Task: estimate the ML-r2SCAN result for the CoAs/Si (111) interface.
Answer: γ_int 0.7 J m⁻²

Q: What does ML-r2SCAN give for Ti2In5 on GaSb(001)?
A: The γ_int is 0.7 J m⁻².